Estimates for ideal, clean interfaces

- Ni₂B(211) (I4/mcm)/MgAg(100) (Pm3̄m) stack: ML-predicted r²SCAN+rVV10 ideal work of separation 3 J/m²
- MnPt(001) (P4/mmm)/HfRu(100) (Pm3̄m) stack: ML-predicted r²SCAN+rVV10 ideal work of separation 4.4 J/m²
- TiAl₃(112) (I4/mmm)/NiGe(011) (Pnma) stack: ML-predicted r²SCAN+rVV10 ideal work of separation 2.2 J/m²
- NbRh₃(100) (Pm3̄m)/Pd₃Sn(100) (Pm3̄m) stack: ML-predicted r²SCAN+rVV10 ideal work of separation 5.4 J/m²
- P21/m ZrTe3(001) on Pbcn FeAl3Si2(001): ML-predicted r²SCAN+rVV10 ideal work of separation 1 J/m²
- I41md NbP(101) on P63/mmc Hf(10-10): ML-predicted r²SCAN+rVV10 ideal work of separation 4.3 J/m²
- CsH(100) (Fm3̄m)/BaMoO₄(001) (I4₁/a) stack: ML-predicted r²SCAN+rVV10 ideal work of separation 0.3 J/m²
- YAg(111) (Pm3̄m)/Na(111) (Im3̄m) stack: ML-predicted r²SCAN+rVV10 ideal work of separation 1.2 J/m²
- film of Pb(111) on Ta₂Si(112) (CuAl2 type): ML-predicted r²SCAN+rVV10 (remark: this method has passed no lab check, and failed one on pairs that react) ideal work of separation 2 J/m²
- P63/mmc Be(0001) on I4/mcm Pt3Ge(101): ML-predicted r²SCAN+rVV10 ideal work of separation 3.5 J/m²
- Fd-3m LaRu2(100) on I4/mmm TiGa3(001): ML-predicted r²SCAN+rVV10 ideal work of separation 3.7 J/m²
- P6/mmm CoSn(10-10) on I-42d MgGeP2(110): ML-predicted r²SCAN+rVV10 (remark: this method failed a lab check: work of separation) ideal work of separation 2.1 J/m²
- LuMg(111) (Pm3̄m)/B₆As(0001) (R3̄m) stack: ML-predicted r²SCAN+rVV10 (remark: this method failed a lab check: work of separation) ideal work of separation 3.4 J/m²
- BaSiO₃(001) (P2₁2₁2₁)/SrSe(100) (Fm3̄m) stack: ML-predicted r²SCAN+rVV10 ideal work of separation 0.8 J/m²
- Zr(101̄0) (P6₃/mmc)/Pt₂Si(100) (I4/mmm) stack: ML-predicted r²SCAN+rVV10 ideal work of separation 4.2 J/m²
- PdCu₃(111) (Pm3̄m)/Ca₄As₂O(001) (I4/mmm) stack: ML-predicted r²SCAN+rVV10 (remark: this method failed a lab check: work of separation) ideal work of separation 1.5 J/m²
- P63/mmc NiSb(10-11) on Cmcm Sr3Sn2O7(100): ML-predicted r²SCAN+rVV10 (remark: this method failed a lab check: work of separation) ideal work of separation 1.1 J/m²
- Li(100) (Im3̄m)/Nb₃Si₂(100) (P4/mbm) stack: ML-predicted r²SCAN+rVV10 ideal work of separation 2.3 J/m²
- Pm-3m LuMg(110) on P63/mmc Re(0001): ML-predicted r²SCAN+rVV10 ideal work of separation 3.7 J/m²
- Nb₂GaC(0001) (P6₃/mmc)/TbHg(111) (Pm3̄m) stack: ML-predicted r²SCAN+rVV10 ideal work of separation 3.3 J/m²
- RhTe(101̄0) (P6₃/mmc)/BaPd(010) (Cmcm) stack: ML-predicted r²SCAN+rVV10 ideal work of separation 1.3 J/m²
- film of TiAl(101) on RuSi(110) (caesium chloride type): ML-predicted r²SCAN+rVV10 (remark: this method has passed no lab check, and failed one on pairs that react) ideal work of separation 3.7 J/m²
- SiO₂(101) (I4̄2d)/SeO₂(100) (P4₂/mbc) stack: ML-predicted r²SCAN+rVV10 ideal work of separation 1.3 J/m²
- V(100) (Im3̄m)/Mg₃NF₃(100) (Pm3̄m) stack: ML-predicted r²SCAN+rVV10 (remark: this method failed a lab check: work of separation) ideal work of separation 2.6 J/m²
- PaIr₃(100) (Pm3̄m)/PtSi(011) (Pnma) stack: ML-predicted r²SCAN+rVV10 ideal work of separation 4.3 J/m²
- Ta₅B₆(010) (Cmmm)/TlAlF₄(001) (P4/mmm) stack: ML-predicted r²SCAN+rVV10 (remark: this method failed a lab check: work of separation) ideal work of separation 0.4 J/m²
- Si₂N₂O(110) (Cmc2₁)/C(111) (Fd3̄m) stack: ML-predicted r²SCAN+rVV10 ideal work of separation 2.6 J/m²
- Bi(0001) on AlF3(01−12) (rhombohedral trifluoride structure): ML-predicted r²SCAN+rVV10 (remark: this method failed a lab check: a work of adhesion's change between two substrates) ideal work of separation 0.2 J/m²
- B(011̄2) (R3̄m)/AlN(101̄0) (P6₃mc) stack: ML-predicted r²SCAN+rVV10 ideal work of separation 2.8 J/m²
- Pbam Ti9Se2(100) on P4/mmm MnIr(110): ML-predicted r²SCAN+rVV10 ideal work of separation 4.5 J/m²
- Mo₂GaC(101̄2) (P6₃/mmc)/SrPd₂(110) (Fd3̄m) stack: ML-predicted r²SCAN+rVV10 ideal work of separation 2.7 J/m²
- GaN(0001)A (P6₃mc)/MgPSe₃(0001) (R3̄) stack: ML-predicted r²SCAN+rVV10 ideal work of separation 1.1 J/m²